At the ML-r²SCAN level, TaGe4Co5 in P4/mmm shows a smallest eigenvalue of the unscreened plasma frequency tensor of 3.42 eV.
At the ML-r²SCAN level, YCoZn in Imma shows a smallest eigenvalue of the unscreened plasma frequency tensor of 3.26 eV.
According to ML-r²SCAN, TiCoSi in P-62m has a smallest eigenvalue of the unscreened plasma frequency tensor of 1.17 eV.
At the ML-r²SCAN level, Sr3Mg4Pd4 in Immm shows a smallest eigenvalue of the unscreened plasma frequency tensor of 3.36 eV.
At the ML-r²SCAN level, CaTh3Cu9Pd5Rh2 in Immm shows a smallest eigenvalue of the unscreened plasma frequency tensor of 2.37 eV.
According to ML-r²SCAN, Ti2Rh4Sn2B in I4/mmm has a smallest eigenvalue of the unscreened plasma frequency tensor of 2.49 eV.
At the ML-r²SCAN level, SrNiGa6 in P4/mmm shows a smallest eigenvalue of the unscreened plasma frequency tensor of 4.12 eV.
According to ML-r²SCAN, CoNi5RuPt5 in Pmmm has a smallest eigenvalue of the unscreened plasma frequency tensor of 4.45 eV.
At the ML-r²SCAN level, FeIrTi6 in P4/mmm shows a smallest eigenvalue of the unscreened plasma frequency tensor of 3.29 eV.
At the ML-r²SCAN level, Er5AlTlGa7 in Cmmm shows a smallest eigenvalue of the unscreened plasma frequency tensor of 2.77 eV.
According to ML-r²SCAN, Ra2Zn3Ga4Sn in Cm has a smallest eigenvalue of the unscreened plasma frequency tensor of 2.69 eV.
According to ML-r²SCAN, Nb18Al15Ni2Pd in Cm has a smallest eigenvalue of the unscreened plasma frequency tensor of 1.70 eV.